Machine-learning estimates, not calculations

| compound | case | functional | long-range migration barrier [eV] |
|---|---|---|---|
| ZnS | +1 state of Mo on interstitial sites, zinc-blende | ML-predicted r2SCAN | 0.87 |